Surrogate-model predictions

TiPtGe (110) (F4̄3m)/Cu₂ZnSiTe₄ (110) (I4̄2m) was studied in ML-r2SCAN+rVV10, where its ideal work of separation equals 1.74 J/m².

Within ML-r2SCAN+rVV10, TiAlN₂ (110) (P4/mmm) [rock salt (100)]/In (001) (I4/mmm) is found to have an ideal work of separation of 0.85 J/m².

Within ML-r2SCAN+rVV10, Pm-3m LaPd3(110) on Fm-3m TaN(100) is found to have an ideal work of separation of 2.16 J/m².

Within ML-r2SCAN+rVV10, P213 FeSi(110) on P3121 Te(10-10) is found to have an ideal work of separation of 1.64 J/m².

Nb₃Si (100) (P4₂/n)/HfSi (210) (Pnma) was studied in ML-r2SCAN+rVV10, where its ideal work of separation equals 3.67 J/m².

MoC (112̄0) (P6̄m2)/Mo₅Si₃ (110) (I4/mcm) was studied in ML-r2SCAN+rVV10, where its ideal work of separation equals 4.35 J/m².

Ga (111) (Cmce)/AuSn₄ (001) (Ccce) was studied in ML-r2SCAN+rVV10, where its ideal work of separation equals 1.2 J/m².

Within ML-r2SCAN+rVV10, P63/mmc RhTe(10-10) on Pnma PtGe(001) is found to have an ideal work of separation of 1.14 J/m².

Pm-3m YPd3(100) on Fm-3m ZrN(100) was studied in ML-r2SCAN+rVV10, where its ideal work of separation equals 2.81 J/m².

Ti₃AlC₂ (0001) (P6₃/mmc)/Nb (111) (Im3̄m) was studied in ML-r2SCAN+rVV10, where its ideal work of separation equals 3.74 J/m².

Within ML-r2SCAN+rVV10, I4/m Ti5Se4(110) on I4/mmm In(110) is found to have an ideal work of separation of 0.98 J/m².

Hf₅Ge₃ (101̄0) (P6₃/mcm)/Si₃N₄ (101̄0) (P31c) was studied in ML-r2SCAN+rVV10 (remark: this method failed a lab check: work of separation), where its ideal work of separation equals 3.85 J/m².

Cd (101̄0) (P6₃/mmc)/Nb₃Ge (110) (Pm3̄n) was studied in ML-r2SCAN+rVV10, where its ideal work of separation equals 2.74 J/m².

Within ML-r2SCAN+rVV10, Mo₃Ga (100) (Pm3̄n)/Cr (100) (Im3̄m) is found to have an ideal work of separation of 4.08 J/m².

Within ML-r2SCAN+rVV10, I-42d ZnSiAs2(100) on P4/nmm SrTiN2(001) is found to have an ideal work of separation of 0.4 J/m².

Within ML-r2SCAN+rVV10, Sr(111) on B-ended MoB2(0001) (rhombohedral MoB2 structure) (remark: this method has passed no lab check, and failed one on pairs that react) is found to have an ideal work of separation of 2.92 J/m².

MnPt (110) (P4/mmm)/RbBr (110) (Fm3̄m) was studied in ML-r2SCAN+rVV10 (remark: this method failed a lab check: work of separation), where its ideal work of separation equals 0.56 J/m².

F-43m GaP(111)B on Fm-3m CdF2(111) was studied in ML-r2SCAN+rVV10, where its ideal work of separation equals 0.85 J/m².

Nb₃Sn (100) (Pm3̄n)/V₂C (110) (Pbcn) was studied in ML-r2SCAN+rVV10, where its ideal work of separation equals 4.33 J/m².

P63/mmc La(0001) on R-3m HgIn(11-20) was studied in ML-r2SCAN+rVV10, where its ideal work of separation equals 2.15 J/m².

Al (001) in contact with HfSiO₄ (101) was studied in ML-r2SCAN+rVV10 (remark: this method failed a lab check: a work of adhesion's change between two substrates), where its ideal work of separation equals 1.21 J/m².

Pm-3m CuAu3(100) on F-43m AlP(100) was studied in ML-r2SCAN+rVV10 (remark: this method failed a lab check: work of separation), where its ideal work of separation equals 2.52 J/m².

Ba₃SiO₅ (112) (I4/mcm)/InAs (110) (F4̄3m) was studied in ML-r2SCAN+rVV10, where its ideal work of separation equals 0.49 J/m².

Within ML-r2SCAN+rVV10, I4/mmm ZrH2(101) on P6/mmm VB2(10-12) is found to have an ideal work of separation of 3.35 J/m².